Task: estimate the ML-r²SCAN result for monoclinic Y2(SeO4)F2 in C2/c, No. 15 (300 K).
Answer: phonon thermal conductivity 2.80 W/m·K

Task: estimate the ML-HSE result for triclinic AgBi7Ti8O28 in P1, No. 1.
Answer: atomic volume 13.0 Å³ per atom

Q: What does ML-r²SCAN give for tetragonal Ca3TiIrO7 in I4mm, No. 107?
A: The relative change in magnetic moment per unit volumetric strain, (dM/M)/(dV/V) is 0.37.

Q: What does ML-r2SCAN shifted to the HSE06 gap give for monoclinic RbAlSiO4 in Cm, No. 8?
A: The c-axis refractive index at 589 nm is 1.53.

Q: What does ML-r2SCAN+rVV10 give for monoclinic CaScBiSe4 in P21/m, No. 11?
A: The cohesive energy (E_coh) is 4.33 eV/atom.

Q: What does ML-r²SCAN give for Nb3BiP6O24 in R3?
A: The mh* (∥ c) is 10.5 m_0.

Q: What does ML-r²SCAN give for LiZn2SbS4 in I-42m?
A: The index of refraction is 2.56.

Q: What does ML-r2SCAN+rVV10 give for monoclinic ordered CsAl0.5Ga0.5S2 in C2, No. 5?
A: The average phonon frequency ⟨ω⟩ is 195 cm^-1.